Machine-learning estimates, not calculations

estimated HSE06 gives a Ta<sub>In</sub>-Ni<sub>i</sub> pair in c-In<sub>2</sub>O<sub>3</sub> (remark: shallow levels aren't counted) a (4+/3+) CTL above the VBM of 1.46 eV.

ML-HSE06 gives interstitial cobalt (Co<sub>i</sub>) diffusion in ordered crystalline InGaZnO<sub>4</sub> (singly positive) a migration barrier of 0.49 eV.

ML-estimated HSE06 gives a Ca<sub>Ga</sub>-La<sub>Ga</sub> pair in wurtzite GaN a pairing energy for (Ca<sub>Ga</sub>–La<sub>Ga</sub>)<sup>+</sup> from Ca<sub>Ga</sub><sup>0</sup> + La<sub>Ga</sub><sup>+</sup> (energy released on pairing) of 0.26 eV.

ML-HSE06 gives As on Hf's site next to interstitial N in HfO2 [Pca21] a pairing energy for neutral defects (energy released on pairing) of 2.19 eV.